Neural-network predictions for real and hypothetical materials (not calculations).

When NaAgZn4Sc2O8 in R-3m is calculated with ML-HSE06 hybrid DFT, the predicted VBM–CBM gap is 2.9 eV.

When CuMg30AlO32 in P4/mmm is calculated with ML-HSE06 hybrid DFT, the predicted VBM–CBM gap is 3.2 eV.

When Cd2InAs3 (cadmium indium arsenide) in Cc is calculated with ML-HSE06 hybrid DFT, the predicted VBM–CBM gap is 0.4 eV.

When Cu7Te4 in C2/m is calculated with ML-HSE06 hybrid DFT, the predicted VBM–CBM gap is 0.0 eV.

We ran ML-DD-r²SCANH with spin-orbit coupling on KCd2InS4 (potassium cadmium indium sulfide) in Pccn and found that its predicted VBM–CBM gap is 3.4 eV.

When Ra2Te3O10 in C2/m is calculated with ML-HSE06 hybrid DFT, the predicted VBM–CBM gap is 2.1 eV.

When CuS2O6F2 (copper(II) fluorosulfate) in P-1 is calculated with ML-HSE06 hybrid DFT, the predicted VBM–CBM gap is 4.3 eV.

When NaSmO2 (sodium samarium oxide) in R-3m is calculated with ML-HSE06 hybrid DFT (remark: 4f levels left out), the predicted VBM–CBM gap is 5.6 eV.

We ran ML-DD-r²SCANH with spin-orbit coupling on MgGa2Se2S2 in Cmcm and found that its predicted VBM–CBM gap is 3.0 eV.

We ran ML-HSE06 hybrid DFT on BaMnNiAs2 (barium manganese nickel arsenide) in I-4m2 and found that its predicted VBM–CBM gap is 0.0 eV.

When CdMgTeSe in I212121 is calculated with ML-GW (G0W0 from r²SCAN), the predicted VBM–CBM gap is 2.7 eV.

We ran ML-HSE06 hybrid DFT on Li3Mg2RuO6 (lithium magnesium ruthenium oxide) in C2/m and found that its predicted VBM–CBM gap is 2.9 eV.

We ran ML-HSE06 hybrid DFT on LaCu4Au2 in Fd-3m and found that its predicted VBM–CBM gap is 0.0 eV.

When Ta2Co2GaSb (tantalum cobalt gallium antimonide) in I-42d is calculated with ML-GW (G0W0 from r²SCAN), the predicted VBM–CBM gap is 1.2 eV.

When CdGaIBr4 in C2/m is calculated with ML-HSE06 hybrid DFT, the predicted VBM–CBM gap is 3.2 eV.

When In3Si10P3 in Pmm2 is calculated with ML-HSE06 hybrid DFT, the predicted VBM–CBM gap is 0.7 eV.